Estimated by a model fitted to DFT

| Crystal | Functional | W_sep [J/m^2] |
|---|---|---|
| V3Sb (110) deposited on LiPd (10-10) | ML-predicted r²SCAN+rVV10 | 4.14 |
| Imm2 Cu2SnTe3(121) on Pm-3m YB6(111) | ML-predicted r²SCAN+rVV10 | 0.83 |